Surrogate-model predictions

We ran ML-r2SCAN+rVV10 on the hexagonal Ru(0001)/cubic Pb(100) interface and found that its work of separation is 2.33 J m-2.